Crystal; Space group; System; Theory; Remark; Result
Pd8Zn2Sb; C2/m; (31-2) slab; an ML model of the study of adsorption in HSE06 (starting from r2SCAN's structures); -; hydrogen adsorption energy calculated with the HSE06 hybrid functional -0.55 eV
amorphous Al96Sr4 oxide; -; -; ML-r2SCAN; a learned potential made the glass; formation energy per atom -3.12 eV atom⁻¹
Ag2ZnMnO4; P2/m; (11-1) slab, from the bulk band edges; ML-r2SCAN+U; -; valence band maximum below the vacuum level 5.37 eV
Os(0001)/Hf-terminated SrHfO3(010); -; -; ML-r2SCAN+rVV10 with HSE06 band edges; -; electron barrier height 2.73 eV
CaBiO3; P21/c; (112) surface, from the bulk band edges; ML-r2SCAN; -; valence band maximum below the vacuum level 5.19 eV
Mn2Ir3Nb2; R-3m; -; ML-r2SCAN; -; bulk modulus B 211 GPa
Ti3C; P6_3/mmc; titanium vacancy migration, path: the easiest; ML-r2SCAN on a learned potential's paths; -; E_mig 1.46 eV
CaLu2O4; Fd-3m; -; ML-r2SCAN; without LO-TO splitting; ω_max(Γ) 583 cm-1
TlIrBr6; C2; -; ML-r2SCAN+rVV10; -; enthalpy of formation -0.48 eV atom⁻¹
GaMo2O4; Fd-3m; (001) slab; ML-BEEF-vdW, on RPBE's structures; -; BEEF-vdW-computed energy of adsorption for CO -0.92 eV
stack of two Sn2Bi2S5 monolayers; -; -; ML-r2SCAN+rVV10; this method failed a lab check; interfacial work of separation 0.293 J m-2
Fd-3m TiW(111) [bcc (111)] on P4mm PbTiO3(100); -; -; ML-r2SCAN+rVV10; this method failed a lab check; separation work 3.16 J m-2
PbZr0.25Hf0.75O3/BaZr0.5Sn0.5O3 heterojunction, coherently strained to (001)-oriented LSAT; -; -; an ML model of a dielectric-dependent hybrid with spin–orbit coupling; this method failed a lab check; ΔE_v (PbZr0.25Hf0.75O3 relative to BaZr0.5Sn0.5O3) 1.38 eV
Fe2AgAl; I4/mmm; -; ML-r2SCAN; -; plasma frequency ω_p 6.03 eV
monolayer MoTe2 in contact with Al(111); -; -; ML-r2SCAN+rVV10 with HSE06 band edges; this method failed a lab check; electron barrier height 0.45 eV
amorphous B46C36Cu18 oxide; -; -; ML-r2SCAN; a learned potential made the glass; static dielectric constant 5.13
monolayer GaSe in contact with HfSiS; -; -; ML-r2SCAN+rVV10 with HSE06 band edges; this method failed a lab check; electron barrier height 1.40 eV
Mg4AlIn7Ge4N16; P-1; -; ML-r2SCAN; -; ε(0) 11.4
I4/mmm TiGa3(101) grown on F-43m ZnSe(110); -; -; ML-r2SCAN+rVV10; this method failed a lab check; separation work 1.23 J m-2
YGaS3; P63cm; neutral Ga vacancy, Ga-rich; ML-r2SCAN; -; formation energy 4.50 eV
Cs6La3Sm3MgS13; R-3c; at 300 K; ML-r2SCAN; -; isotope-pure lattice thermal conductivity (LTC) 1.43 W/(m K)
Ca3PtAs2; Pnma; -; ML-r2SCAN+rVV10; -; hole eff. mass 0.43 mₑ
ordered Cd0.2Zn0.8S; R3m; diffusion of interstitial sulfur, path: the easiest; ML-HSE06 on a learned potential's paths; -; E_mig 0.45 eV
BaYSb; I4/mmm; -; ML-r2SCAN+rVV10; -; estimated band gap 0.00 eV